Surrogate-model predictions for real and hypothetical materials (not calculations).

Calculations on Tb2Li2SeS3 (space group #8) (T/K = 300) with ML-DFT-r2SCAN yield a lattice thermal conductivity κl in the absence of isotopic disorder of 3.3 W/m·K.